Estimates from a network trained on simulations:

ML-r2SCANh gives ZnSnTeO6 [P42nm] an electronic permittivity of 4.00. ML-r2SCAN meta-GGA gives orthorhombic ordered ScSi0.5Ge0.5 [P2_12_12, no. 18] a phonon-limited resistivity at 300 K of 39.7 μΩ cm. ML-r2SCAN meta-GGA gives triclinic CoSn3O7 [P-1, no. 2] an electronic permittivity by r2SCAN of 4.48. ML-r2SCAN meta-GGA gives triclinic Cu2Ca3(AsO4)4 [P1, no. 1] a hole mass of 11.8 m_e. ML-r2SCAN meta-GGA gives tetragonal CdBeS2 [P-4, no. 81] a bulk modulus of 76 GPa. ML-r2SCAN meta-GGA gives monoclinic NiW3O10 [P2_1/c, no. 14] a static permittivity of 28.7. ML-r2SCAN on a learned potential's paths gives Pb interstitial migration in cubic EuPb3 [Pm-3m, no. 221] (path: the easiest) a migration barrier of 0.07 eV. ML-r2SCAN meta-GGA gives orthorhombic Zr2Al4Co2Ag3 [Pmn2_1, no. 31] an estimated band gap of 0.00 eV. ML-r2SCAN meta-GGA gives Cs2BeO2 [C2/m] a hole mass of 7.7 m_e. ML-HSE06 hybrid DFT predicts that GeAlTaOxNy glass (Ge:Al:Ta = 51:42:7, O:N = 84:16) (remark: a learned potential made the glass) has an estimated gap with tail states of 3.99 eV. ML-r2SCAN with hybrid band edges gives a film of amorphous B0.6Y0.4O1.29N0.14 on single-layer MoSe2 (remark: a learned potential made the glass; this method failed a lab check) an electron barrier of 2.69 eV. ML-r2SCAN meta-GGA gives monoclinic Sm3MgZn10PdRh9 [Cm, no. 8] (remark: 4f levels left out) an estimated band gap of 0.00 eV. ML-r2SCAN meta-GGA gives rhombohedral Mg2BiNbO6 [R-3, no. 148] an estimated band gap of 3.04 eV. ML-r2SCAN meta-GGA gives a neutral Ge vacancy in Mg3RuGe3 [Pnma] (Ge-rich) a defect formation energy of 1.19 eV. ML-r2SCAN meta-GGA predicts that triclinic Co2Sb3IrSe6O3 [P-1, no. 2] (remark: without LO-TO splitting) has a top optical phonon of 626 cm-1. ML-r2SCAN+rVV10 gives amorphous Ge62Ba38 oxide (remark: a learned potential made the glass) a Young's modulus of 50.3 GPa. ML-HSE06 hybrid DFT gives tetragonal Li3C3In2 [P-4m2, no. 115] an estimated band gap of 0.00 eV. ML-r2SCAN meta-GGA gives cubic Mg2SiIn [F-43m, no. 216] a bulk modulus of 55 GPa. ML-HSE06 hybrid DFT predicts that Cr replacing Ga in hexagonal GaSeBr [P-6, no. 174] (remark: further charges may be stable) has a transition level above valence band (0/-1) of 1.53 eV. ML-r2SCAN meta-GGA predicts that Sr2La3Ti5Ir2Rh3 [P-6m2] has a bulk modulus of 72 GPa. ML-r2SCAN+rVV10 with HSE06 band edges predicts that GdSb(100) [Fm-3m]/MgAl2O4(110) [Fd-3m] (remark: this method failed a lab check; 4f levels left out) has an electron barrier of 2.88 eV. ML-r2SCAN meta-GGA predicts that In0.65Zn0.29Ge0.06O1.385 glass (remark: a learned potential made the glass) has a static dielectric constant of 15.0. ML-r2SCAN+rVV10 gives the (102) surface plane of orthorhombic NaLiSnSe2 [Pnma, no. 62] a surface energy of 0.36 J/m2. ML-r2SCAN+rVV10 gives C3H12Ag2Br2N6S3 [P2/c] a hole mass of 2.93 m_e.